| formula | symmetry | case | functional | result |
|---|---|---|---|---|
| trigonal ordered Mg0.1875Zn0.25Cd0.5625S | P3 | - | ML-r2SCAN | direction-averaged phonon thermal conductivity of the isotopically pure crystal at 300 K from the Boltzmann transport equation with r2SCAN 5.8 W/mK |
| cubic Ag3VSe4 | P-43m | T = 300 K | ML-r2SCAN+rVV10 | isotopically pure lattice thermal conductivity 1.26 W/mK |
| monoclinic Na4CuPt3O8 | C2/m | T = 300 K | ML-r2SCAN | isotopically pure lattice thermal conductivity 10.0 W/mK |
| monoclinic Ra4F2RuSbO12 | C2/m | T = 300 K | ML-r2SCAN | isotopically pure lattice thermal conductivity 1.83 W/mK |
| rhombohedral Co2InCdO6 | R3 | T = 300 K | ML-r2SCAN+U | isotopically pure lattice thermal conductivity 9.5 W/mK |
| orthorhombic CsAg7As8Se24 | Pmn2_1 | T = 300 K | ML-r2SCAN+rVV10 | isotopically pure lattice thermal conductivity 0.306 W/mK |
| tetragonal ordered BeSe0.2S0.8 | I-4 | temperature: 300 | ML-r2SCAN+rVV10 | direction-averaged phonon thermal conductivity of the isotopically pure crystal at 300 K from the Boltzmann transport equation with r2SCAN 78 W/mK |
| rhombohedral BaFe2(PO4)2 | R-3 | T = 300 K | ML-r2SCAN+U | isotopically pure lattice thermal conductivity 3.7 W/mK |
| rhombohedral KScSe2 | R-3m | T = 300 K | ML-r2SCAN | isotopically pure lattice thermal conductivity 4.4 W/mK |
| tetragonal CaMgNiF6 | P4_2nm | T = 300 K | ML-r2SCAN+U | isotopically pure lattice thermal conductivity 5.7 W/mK |
| CaB2Si6 | Aem2 | - | ML-r2SCAN+rVV10 | direction-averaged phonon thermal conductivity of the isotopically pure crystal at 300 K from the Boltzmann transport equation with r2SCAN 18.1 W/mK |
| orthorhombic RbMgAs | Immm | T = 300 K | ML-r2SCAN+rVV10 | isotopically pure lattice thermal conductivity 2.98 W/mK |
| hexagonal BaSnSi3O9 | P-6c2 | T = 300 K | ML-r2SCAN | isotopically pure lattice thermal conductivity 3.5 W/mK |
| orthorhombic Ba2Y2CuAgAu2S8 | Pmm2 | T = 300 K | ML-r2SCAN+rVV10 | isotopically pure lattice thermal conductivity 0.81 W/mK |
| monoclinic Ba3NBr3 | C2/m | T = 300 K | ML-r2SCAN | isotopically pure lattice thermal conductivity 0.78 W/mK |
| Mg2InSiP | P21/m | at 300 K | ML-r2SCAN+rVV10 | isotopically pure lattice thermal conductivity 1.65 W/mK |
| monoclinic BaAg2SnTeSeS2 | P2_1/c | T = 300 K | ML-r2SCAN+rVV10 | isotopically pure lattice thermal conductivity 0.42 W/mK |
| RbAsS2 | R-3m | - | ML-r2SCAN+rVV10 | direction-averaged phonon thermal conductivity of the isotopically pure crystal at 300 K from the Boltzmann transport equation with r2SCAN 1.05 W/mK |
| monoclinic Li5CuS3 | C2/c | - | ML-r2SCAN+rVV10 | direction-averaged phonon thermal conductivity of the isotopically pure crystal at 300 K from the Boltzmann transport equation with r2SCAN 2.09 W/mK |
| hexagonal Mg3SeO6 | P6_3/m | T = 300 K | ML-r2SCAN | isotopically pure lattice thermal conductivity 10.8 W/mK |
| hexagonal CaNiO3 | P-6m2 | temperature: 300 | ML-r2SCAN | direction-averaged phonon thermal conductivity of the isotopically pure crystal at 300 K from the Boltzmann transport equation with r2SCAN 16.2 W/mK |
| Cd4MgS5 | I-4 | at 300 K | ML-r2SCAN | isotopically pure lattice thermal conductivity 7.6 W/mK |
| Rb2LiAl3F12 | P-6m2 | at 300 K | ML-r2SCAN | isotopically pure lattice thermal conductivity 1.71 W/mK |
| AcY3S6 | P21/m | - | ML-r2SCAN+rVV10 | direction-averaged phonon thermal conductivity of the isotopically pure crystal at 300 K from the Boltzmann transport equation with r2SCAN 3.5 W/mK |